compound, method, remark, hole barrier [eV]
P41212 Ti5Si4(001) on I-4 Cu2ZnSnSe4(100), ML-r2SCAN+rVV10 with HSE06 band edges, this method failed a lab check, 0.6
"film of Pm-3m HoHg(100) on Pnna GeAsSe(001), fit 2", ML-r2SCAN+rVV10 with HSE06 band edges, this method failed a lab check; 4f levels left out, 0.9
film of R-3 Pd20Te7(10-11) on P-4m2 InGaSb2(100) [zincblende (110)], ML-r2SCAN+rVV10 with HSE06 band edges, this method failed a lab check, 0.1
Pm-3m HfIr3(100) on R-3m GeSb2Te4(0001), ML-r2SCAN+rVV10 with HSE06 band edges, this method failed a lab check, 0.2